The numbers that follow are not calculations or measurements: all are machine-learned estimates of what the specified method would give. Some random noise has been added.

We report the estimated HSE06 defect-pair binding energy (all species neutral, positive for attraction) for an extra Cu atom between lattice sites paired with N substituting for O at nearest-neighbour distance in SnO as about 0.89 eV.
For a system consisting of the nearest-neighbour configuration of one Zr atom in an interstitial position and the Pt_i defect in diamond, the estimated HSE06 pair binding energy (neutral charge states, negative if unbound) is 4.7 eV.
The estimated HSE06 prediction for the defect-pair binding energy (all species neutral, positive for attraction) of a single Mg atom replacing Ga and C occupying one As site side by side in In0.5Ga0.5As, with In and Ga in alternate (001) planes (the real alloy is mostly random) is about 0.0 eV.
The predicted binding energy (neutral pair relative to its separate neutral parts, positive if bound) for an extra Sc atom between lattice sites paired with one Ti atom in place of a host Si atom at nearest-neighbour distance in SiC (F-43m), using estimated HSE06, is 0.9 eV.
Our estimated HSE06 estimate of the defect-defect binding energy for the Zn_i defect in the first coordination shell of Br substituting for O in rock-salt MgO (remark: all defects neutral) is 0.1 eV.
The pair dissociation energy (energy needed to split the neutral pair into isolated neutral defects) for the Bi_B substitutional defect and one C atom in place of a host N atom on neighbouring sites in bulk hexagonal BN, according to estimated HSE06, is 3.6 eV.
System: hafnon, HfSiO4 containing the Fe_Si substitutional defect and the Si monovacancy as nearest neighbours; functional: estimated HSE06; neutral complex binding energy: about 0.29 eV.
Estimated HSE06 binding energy (drop in energy from two distant neutral defects to one neutral pair) for Y at a site normally held by Mg in the first coordination shell of the Mn interstitial in rock-salt MgO: about 1.30 eV.
If estimated HSE06 is used for an extra Li atom between lattice sites with O at an interstitial site as its nearest neighbour in ZnS, the resulting pair binding strength (energy by which the neutral pair lies below its separate neutral constituents) is 2.8 eV.
Estimated HSE06 puts the binding energy (cost of moving the two defects far apart, all species neutral) for MoS2 (P63/mmc) containing the H interstitial and N occupying one S site as nearest neighbours at about 2.91 eV.
The estimated HSE06 functional places the defect binding energy (pair and separate parts all uncharged, positive means bound) for a defect pair in CdTe (F-43m) with Au at a site normally held by Cd next to one F atom in place of a host Te atom at 2.0 eV.
The predicted pair binding energy (neutral charge states, negative if unbound) for a single Cu adatom trapped at a single W vacancy in monolayer WSe2, using estimated HSE06, is 3.3 eV.
